Compound & Method & Remark & Result \\
\hline
KTa$_{x}$Sb$_{1-x}$O$_{3}$ (x = 0.75)/BaSnO$_{3}$ on a (001) SrTiO$_{3}$ substrate & an ML model of a dielectric-dependent hybrid + SOC & this method failed a lab check & ΔE$_{c}$ (BaSnO$_{3}$ relative to KTa$_{0.75}$Sb$_{0.25}$O$_{3}$) -0.51 eV \\
NaNbO3/SrZrO3 on LaScO3(001) & an ML model of a dielectric-dependent hybrid + SOC & this method failed a lab check & ΔE$_{c}$ (SrZrO$_{3}$ relative to NaNbO$_{3}$) 2.21 eV \\
β-AlIn0.25Ga0.75O3/β-Al1.5In0.5O3 on β-Ga2O3(010) & an ML model of a dielectric-dependent hybrid + SOC & this method failed a lab check & ΔE$_{c}$ (β-Al$_{1.5}$In$_{0.5}$O$_{3}$ relative to β-AlIn$_{0.25}$Ga$_{0.75}$O$_{3}$) 0.19 eV \\
LaInO3/SrZr0.25Ge0.75O3 on GdScO3(001) & an ML model of a dielectric-dependent hybrid + SOC & this method failed a lab check & ΔE$_{c}$ (SrZr$_{0.25}$Ge$_{0.75}$O$_{3}$ relative to LaInO$_{3}$) -0.70 eV \\
Ca$_{x}$Pb$_{1-x}$HfO$_{3}$ (x = 0.5)/Ba$_{x}$Ca$_{1-x}$ZrO$_{3}$ (x = 0.5) on a (001) Sr$_{0.5}$Pb$_{0.5}$Zr$_{0.5}$Ti$_{0.5}$O$_{3}$ substrate & an ML model of a dielectric-dependent hybrid + SOC & this method failed a lab check & ΔE$_{c}$ (Ba$_{0.5}$Ca$_{0.5}$ZrO$_{3}$ relative to Ca$_{0.5}$Pb$_{0.5}$HfO$_{3}$) -0.33 eV \\
KTaO$_{3}$/Ba$_{x}$Sr$_{1-x}$ZrO$_{3}$ (x = 0.5) on a (001) PbHfO$_{3}$ substrate & an ML model of a dielectric-dependent hybrid + SOC & this method failed a lab check & ΔE$_{c}$ (Ba$_{0.5}$Sr$_{0.5}$ZrO$_{3}$ relative to KTaO$_{3}$) 1.58 eV \\
LaGaO$_{3}$/Sr$_{0.5}$Pb$_{0.5}$Zr$_{0.25}$Sn$_{0.75}$O$_{3}$ on a (001) BaSnO$_{3}$ substrate & an ML model of a dielectric-dependent hybrid + SOC & this method failed a lab check & ΔE$_{c}$ (Sr$_{0.5}$Pb$_{0.5}$Zr$_{0.25}$Sn$_{0.75}$O$_{3}$ relative to LaGaO$_{3}$) -0.30 eV \\
β-(Al$_{x}$In$_{1-x}$)$_{2}$O$_{3}$ (x = 0.75)/β-(Al$_{x}$Ga$_{1-x}$)$_{2}$O$_{3}$ (x = 0.25) on a (010) β-AlGaO$_{3}$ substrate & an ML model of a dielectric-dependent hybrid + SOC & this method failed a lab check & ΔE$_{c}$ (β-Al$_{0.5}$Ga$_{1.5}$O$_{3}$ relative to β-Al$_{1.5}$In$_{0.5}$O$_{3}$) -0.23 eV \\
LaInO$_{3}$/BaSnO$_{3}$ on a (001) Sr$_{0.5}$Pb$_{0.5}$HfO$_{3}$ substrate & an ML model of a dielectric-dependent hybrid + SOC & this method failed a lab check & ΔE$_{c}$ (BaSnO$_{3}$ relative to LaInO$_{3}$) -2.35 eV \\
Sr$_{0.5}$Pb$_{0.5}$Zr$_{0.25}$Ti$_{0.75}$O$_{3}$/KTaO$_{3}$ on a (001) Ba$_{0.5}$Pb$_{0.5}$Hf$_{0.5}$Ti$_{0.5}$O$_{3}$ substrate & an ML model of a dielectric-dependent hybrid + SOC & this method failed a lab check & ΔE$_{c}$ (KTaO$_{3}$ relative to Sr$_{0.5}$Pb$_{0.5}$Zr$_{0.25}$Ti$_{0.75}$O$_{3}$) 0.11 eV \\
PbTiO$_{3}$/BaSnO$_{3}$ on a (001) SrHfO$_{3}$ substrate & an ML model of a dielectric-dependent hybrid + SOC & this method failed a lab check & ΔE$_{c}$ (BaSnO$_{3}$ relative to PbTiO$_{3}$) -0.60 eV \\
NaNbO3/LaScO3 on KTa0.5Nb0.5O3(001) & an ML model of a dielectric-dependent hybrid + SOC & this method failed a lab check & ΔE$_{c}$ (LaScO$_{3}$ relative to NaNbO$_{3}$) 3.00 eV \\
La$_{x}$Y$_{1-x}$InO$_{3}$ (x = 0.5)/Ba$_{x}$Sr$_{1-x}$GeO$_{3}$ (x = 0.5) on a (001) PrScO$_{3}$ substrate & an ML model of a dielectric-dependent hybrid + SOC & this method failed a lab check & ΔE$_{c}$ (Ba$_{0.5}$Sr$_{0.5}$GeO$_{3}$ relative to La$_{0.5}$Y$_{0.5}$InO$_{3}$) -3.05 eV \\
β-(Al$_{x}$Ga$_{1-x}$)$_{2}$O$_{3}$ (x = 0.125)/β-Al$_{2}$O$_{3}$ on a (001) β-Ga$_{2}$O$_{3}$ substrate & an ML model of a dielectric-dependent hybrid + SOC & this method failed a lab check & ΔE$_{c}$ (β-Al$_{2}$O$_{3}$ relative to β-Al$_{0.25}$Ga$_{1.75}$O$_{3}$) 1.63 eV \\
La$_{x}$Y$_{1-x}$GaO$_{3}$ (x = 0.5)/PbGeO$_{3}$ on a (001) SrTiO$_{3}$ substrate & an ML model of a dielectric-dependent hybrid + SOC & this method failed a lab check & ΔE$_{c}$ (PbGeO$_{3}$ relative to La$_{0.5}$Y$_{0.5}$GaO$_{3}$) -3.89 eV \\
Ba$_{0.5}$Sr$_{0.5}$Hf$_{0.25}$Sn$_{0.75}$O$_{3}$/Ba$_{x}$Sr$_{1-x}$HfO$_{3}$ (x = 0.5) on a (001) KTaO$_{3}$ substrate & an ML model of a dielectric-dependent hybrid + SOC & this method failed a lab check & ΔE$_{c}$ (Ba$_{0.5}$Sr$_{0.5}$HfO$_{3}$ relative to Ba$_{0.5}$Sr$_{0.5}$Hf$_{0.25}$Sn$_{0.75}$O$_{3}$) 0.96 eV \\
Na$_{x}$Ag$_{1-x}$NbO$_{3}$ (x = 0.5)/SrTiO$_{3}$ on a (001) YGa$_{0.75}$Lu$_{0.25}$O$_{3}$ substrate & an ML model of a dielectric-dependent hybrid + SOC & this method failed a lab check & ΔE$_{c}$ (SrTiO$_{3}$ relative to Na$_{0.5}$Ag$_{0.5}$NbO$_{3}$) 0.55 eV \\
Y0.5Bi0.5InO3/LaAl0.25Sc0.75O3 on SrTiO3(001) & an ML model of a dielectric-dependent hybrid + SOC & this method failed a lab check & ΔE$_{c}$ (LaAl$_{0.25}$Sc$_{0.75}$O$_{3}$ relative to Y$_{0.5}$Bi$_{0.5}$InO$_{3}$) 1.20 eV \\
β-Al$_{0.75}$In$_{0.5}$Ga$_{0.75}$O$_{3}$/β-Al$_{1.25}$In$_{0.25}$Ga$_{0.5}$O$_{3}$ on a (010) β-Al$_{0.25}$Ga$_{1.75}$O$_{3}$ substrate & an ML model of a dielectric-dependent hybrid + SOC & this method failed a lab check & ΔE$_{c}$ (β-Al$_{1.25}$In$_{0.25}$Ga$_{0.5}$O$_{3}$ relative to β-Al$_{0.75}$In$_{0.5}$Ga$_{0.75}$O$_{3}$) 0.84 eV \\
K$_{x}$Na$_{1-x}$NbO$_{3}$ (x = 0.5)/BaHf$_{x}$Ge$_{1-x}$O$_{3}$ (x = 0.75) on a (001) K$_{0.5}$Ag$_{0.5}$Ta$_{0.25}$Nb$_{0.75}$O$_{3}$ substrate & an ML model of a dielectric-dependent hybrid + SOC & this method failed a lab check & ΔE$_{c}$ (BaHf$_{0.75}$Ge$_{0.25}$O$_{3}$ relative to K$_{0.5}$Na$_{0.5}$NbO$_{3}$) 2.83 eV \\
PbZrO$_{3}$/La$_{x}$Y$_{1-x}$ScO$_{3}$ (x = 0.5) on a (001) SrTiO$_{3}$ substrate & an ML model of a dielectric-dependent hybrid + SOC & this method failed a lab check & ΔE$_{c}$ (La$_{0.5}$Y$_{0.5}$ScO$_{3}$ relative to PbZrO$_{3}$) 2.33 eV \\
LaAl$_{x}$Sc$_{1-x}$O$_{3}$ (x = 0.25)/LaGa$_{x}$Y$_{1-x}$O$_{3}$ (x = 0.5) on a (001) KTa$_{0.25}$Nb$_{0.75}$O$_{3}$ substrate & an ML model of a dielectric-dependent hybrid + SOC & this method failed a lab check & ΔE$_{c}$ (LaGa$_{0.5}$Y$_{0.5}$O$_{3}$ relative to LaAl$_{0.25}$Sc$_{0.75}$O$_{3}$) 0.45 eV \\
β-(Al$_{x}$Ga$_{1-x}$)$_{2}$O$_{3}$ (x = 0.375)/β-Al$_{x}$In$_{1-x}$GaO$_{3}$ (x = 0.5) on a ($\bar{2}$01) β-Ga$_{2}$O$_{3}$ substrate & an ML model of a dielectric-dependent hybrid + SOC & this method failed a lab check & ΔE$_{c}$ (β-Al$_{0.5}$In$_{0.5}$GaO$_{3}$ relative to β-Al$_{0.75}$Ga$_{1.25}$O$_{3}$) -0.49 eV \\
β-Ga$_{2}$O$_{3}$/β-(Al$_{x}$Ga$_{1-x}$)$_{2}$O$_{3}$ (x = 0.125) on a (010) β-In$_{0.25}$Ga$_{1.75}$O$_{3}$ substrate & an ML model of a dielectric-dependent hybrid + SOC & this method failed a lab check & ΔE$_{c}$ (β-Al$_{0.25}$Ga$_{1.75}$O$_{3}$ relative to β-Ga$_{2}$O$_{3}$) 0.22 eV \\